As4O3F9 in C2 / ML-r2SCAN+U / estimated energy band gap 4.03 eV
UY2Na3Se6 in #12 / ML-r2SCAN+rVV10 / estimated energy band gap 0.39 eV
Ga3Co2Ir in P4/mmm / ML-r²SCAN / estimated energy band gap 0.00 eV
Si2RuS3O3 in P-3 / ML-r2SCAN+rVV10 / estimated energy band gap 0.66 eV